Estimates, from a fitted model

For each compound: ML-estimated average volume per atom [Å³]; ML-estimated bulk modulus [GPa]; ML-estimated formation enthalpy [eV/atom]; ML-estimated linear thermal expansion coefficient [ppm/K]
Ag6GeO4(SeO4), 14.3, 83, -0.68, 13.5
LaAl3Ru, 19.1, 98, -0.63, 11.3
Eu$_6$Rh$_3$S$_{20}$Sr$_3$, 22, 66, -1.64, 11.9
F$_{12}$Na$_3$Sc$_2$Tl$_3$, 16.0, 37.3, -3.11, 25.3
Mn$_7$O$_{12}$Y, 10.2, 180, -2.28, 9.2
KNbOF4, 15.5, 27.2, -3.18, 24.3
PbS$_{0.66}$Se$_{0.34}$ [Fm-3m], 27, 53, -0.50, 20.3
F$_7$MgNaZr, 13.1, 55, -3.79, 14.1